Q: What does ML-r²SCAN give for CrCoIr2 in No. 63?
A: The K0 is 231 GPa.

Task: estimate the ML-r²SCAN result for V16Fe3Pd6Pt6Rh5 in Pm.
Answer: K0 196 GPa

Task: estimate the ML-r²SCAN result for Y3GaO in Pnma.
Answer: K0 83 GPa

Q: What does ML-r²SCAN give for Y2PtAuGa4 in No. 38?
A: The K0 is 110 GPa.